Calculated results with some random noise added

Task: estimate the approximate r2SCAN result for Ni interstitial migration in rhombohedral LaAlO₃ (R-3c) (charge state +1, unpaired electrons: 1).
Answer: three-dimensional migration energy 1.8 eV

Q: What does approximate HSE06 give for P on Si's site next to interstitial O in alpha-quartz SiO2 (P3221)?
A: The pairing energy (positive = bound) for EF at the CBM is -0.65 eV.

Q: What does approximate HSE06 give for a P–O defect pair (P(Si)–Oᵢ) in β-Si₃N₄ (P6₃/m)?
A: The pairing energy (positive = bound) for neutral pair from neutral constituents is 3.59 eV.

Q: What does approximate HSE06 give for a C–Mg defect pair (C(O)–Mg(Hf)) in o-HfO₂ (Pca2₁) (remark: C_O–Mg_Hf(-2) has rearranged away from the named sites; the host may rearrange around C_O–Mg_Hf(-2))?
A: The pairing energy (positive = bound) for (C(O)–Mg(Hf))²⁻ from C(O)⁰ + Mg(Hf)²⁻ is 0.48 eV.

Q: What does approximate r2SCAN give for v(Ta)-mediated Ru(Ta) diffusion in WC-type TaN (P-6m2) (remark: 2 of the search's elastic bands or relaxations gave no result, which could hide a lower path)?
A: The barrier to migration along the (0 0 1) plane is 4.11 eV.

Task: estimate the approximate HSE06 result for In on Sn's site next to In on Sn's site in alpha-SnO (P4/nmm).
Answer: pairing energy (positive = bound) for neutral pair from neutral constituents 0.44 eV

Task: estimate the approximate HSE06 result for a B–H defect pair (B(Si)–Hᵢ) in 4H-SiC.
Answer: pairing energy (positive = bound) for EF at the CBM -0.03 eV

Q: What does approximate HSE06 give for a Li–Sn defect pair (Li(Ga)–Sn(Ga)) in β-Ga₂O₃ (C2/m)?
A: The (2+/+) charge transition level above the VBM is 0.74 eV.